Estimated by a model fitted to DFT

wurtzite AlN (space group P63mc), 1NN complex of one Zn atom in place of a host Al atom with interstitial N by ML-HSE06 (remark: shallow levels aren't counted) -> (-2/-4) level measured from the valence band maximum 5.42 eV
Hf0.5Zr0.5O2 in hafnia's polar orthorhombic form, with Hf and Zr in alternate (001) planes, Ga on Zr's site next to Zn on Zr's site by ML-estimated HSE06 (remark: shallow levels aren't counted) -> E(0/-1) − E_VBM 1.1 eV